Estimates for ideal, clean interfaces

When a ZrRu(110)/TaIr3(111) stack is calculated with ML-predicted r2SCAN+rVV10, the work of separation is 5.1 J/m².
When the Fe2P-structured Pd2Si(10−11)–NiAl(110) interface is calculated with ML-predicted r2SCAN+rVV10 (remark: this method has passed no lab check, and failed one on pairs that react), the work of separation is 2.95 J/m².
We ran ML-predicted r2SCAN+rVV10 on a NdMg2(111)/Si(111) stack (remark: this method failed a lab check: work of separation) and found that its work of separation is 2.98 J/m².
When a Tl(10-10)/ZnSnF6(01-12) stack is calculated with ML-predicted r2SCAN+rVV10 (remark: this method failed a lab check: work of separation), the work of separation is 0.57 J/m².
We ran ML-predicted r2SCAN+rVV10 on an Ag3Sn(100)/PbI2(0001) stack (remark: this method failed a lab check: work of separation) and found that its work of separation is 0.28 J/m².
When Sr(111) on AlN(11−20) (wurtzite structure) is calculated with ML-predicted r2SCAN+rVV10 (remark: this method failed its lab check), the work of separation is 1.39 J/m².
When a SrPd2(100)/Ir2Si(001) stack is calculated with ML-predicted r2SCAN+rVV10, the work of separation is 2.79 J/m².
We ran ML-predicted r2SCAN+rVV10 on a Mo2B(101)/hexagonal NbN(10-10) stack and found that its work of separation is 3.58 J/m².
We ran ML-predicted r2SCAN+rVV10 on a Bi(01-15)/LuRh2(111) stack and found that its work of separation is 1.96 J/m².
When Pm-3m Ti3InN(111) on P-421c Pd4Se(100) is calculated with ML-predicted r2SCAN+rVV10, the work of separation is 4.59 J/m².
When a CoGa(110)/LaPt2(110) stack is calculated with ML-predicted r2SCAN+rVV10, the work of separation is 2.96 J/m².
When a Pd7Se4(010)/CoAl(111) stack is calculated with ML-predicted r2SCAN+rVV10, the work of separation is 3.53 J/m².